Estimates, from a fitted model

Columns: ML-estimated band gap energy [eV]; ML-estimated highest Γ-point phonon frequency [wavenumbers]
Gd4InBiS9 1.90 350
H4C4S4I2Br2Pb3 2.51 2700
Li0.75Cs0.25F 10.79 410
Ga0.47Sb1.53Se0.3 0.57 220
Ba0.94Sr0.06Au2S2 2.48 350
Ba3Li2GeAs2S9 2.60 470
H7SeClO10 5.96 3200
K3SiSe3 3.08 430
PbS2 1.08 470
Ni0.92Co0.08F2 5.48 540
Ia-3 Ga0.08In1.92O3 3.27 660
Y4InBiTe9 0.56 190
Eu(SbTe2)2 0.41 160
Ca4TaP3Se2N8 2.85 1100
LaTi3N5 1.10 790
KSbSeS 1.59 300
Hf3K4Se15 1.90 270
BaAl0.04Ga1.96GeS6 3.33 450
FeCo(TeO4)2 2.18 830
CsAl5Zn4Te12 2.40 350
HoTlSe2 1.50 160
K2SnHgSeS3 2.52 350
MgO0.95F0.05 7.86 470
Ge2Sb2Te2S3 0.95 300